ML estimates for materials that may not exist:

| compound | functional | n-type SBH [eV] |
|---|---|---|
| Pd(001) deposited on ThO2(111) (fluorite type) | ML-r²SCAN+rVV10 with HSE06 band edges | 3.06 |
| Re(0001) deposited on SrMoO4(001) (scheelite type) | ML-r²SCAN+rVV10 with HSE06 band edges | 0.97 |